Estimated by a model fitted to DFT

Crystal & System & Functional & Remark & Result \\
\hline
α-quartz SiO2 & carbon replacing a silicon atom paired with a lithium atom occupying a silicon site & estimated HSE06 & - & binding energy (positive if they attract) (C_Si(0) + Li_Si(-2) → C_Si–Li_Si(-2)) 1.11 eV \\
α-Al2O3 & Ta on the Al sublattice in the first coordination shell of W substituting for Al & surrogate HSE06 & - & neutral binding energy 1.42 eV \\
crystalline InGaZnO4, with Ga and Zn ordered in rows & nearest-neighbour configuration of one La atom in place of a host In atom and one B atom in place of a host Ga atom & estimated HSE06 & shallow levels aren't counted & thermodynamic charge transition level (+2/+1) from the valence band 0.03 eV \\
silicon & vanadium at an interstitial site paired with N at an interstitial site & estimated HSE06 & - & binding energy (positive if they attract) (N_i(0) + vanadium_i(+1) → N_i–vanadium_i(+1)) 2.13 eV \\